Surrogate-model predictions

ZnSe (space group F-43m), Sc migration by the interstitial mechanism, zinc-blende, charge +3 | estimated DFT-r2SCAN | migration barrier: 1.38 eV
zinc-blende SiGe (space group F-43m), C on Si's site next to interstitial Ge, an ordered alloy | ML-estimated DFT-HSE06 (remark: shallow levels aren't counted) | transition level above valence band (+2/0): 0.43 eV
Si (silicon), complex of a gallium substitutional and a silver substitutional (Ga_Si–Ag_Si) | estimated DFT-HSE06 (remark: shallow levels aren't counted) | transition level above valence band (0/-1): 0.66 eV
HfO2 (hafnium oxide) (space group Pca21), complex of tungsten incorporated on the hafnium sublattice and magnesium incorporated on the hafnium sublattice (W_Hf–Mg_Hf) | ML-DFT-HSE06 | binding energy (positive if they attract) (between neutral defects): 5.14 eV
AlN (aluminum nitride), complex of an interstitial manganese atom and calcium incorporated on the aluminum sublattice (Mn_i–Ca_Al) | estimated DFT-HSE06 | binding energy (positive if they attract) (Ca_Al(0) + Mn_i(+3) → Ca_Al–Mn_i(+3)): 1.71 eV
monoclinic ZrO2 (space group P21/c), As on Zr's site next to K on Zr's site | estimated DFT-HSE06 (remark: shallow levels aren't counted) | transition level above valence band (+1/0): 0.9 eV
beta-Si3N4 (space group P63/m), B on Si's site next to interstitial Mn | ML-estimated DFT-HSE06 (remark: shallow levels aren't counted) | transition level above valence band (+2/+1): 0.88 eV
GaP (gallium phosphide), antimony hopping between interstitial positions, singly negative | surrogate DFT-r2SCAN | migration barrier: 0.87 eV
alpha-alumina (space group R-3c), complex of tellurium incorporated on the oxygen sublattice and gallium incorporated on the aluminum sublattice (Te_O–Ga_Al) | surrogate DFT-HSE06 (remark: shallow levels aren't counted) | transition level below conduction band (+1/0): 6.02 eV
hexagonal lanthanum oxide, complex of an interstitial hydrogen atom and manganese incorporated on the lanthanum sublattice (H_i–Mn_La) | surrogate DFT-HSE06 | binding energy (positive if they attract) (Mn_La(-1) + H_i(+1) → Mn_La–H_i(0)): 0.66 eV
4H-silicon carbide, complex of an interstitial iron atom and an interstitial chlorine atom (Fe_i–Cl_i) | ML-DFT-HSE06 (remark: shallow levels aren't counted) | transition level above valence band (+2/+1): 1.39 eV
zinc-blende GaSb (space group F-43m), P on Ga's site next to interstitial O | surrogate DFT-HSE06 | binding energy (positive if they attract) (Fermi level at the valence band's top): 0.26 eV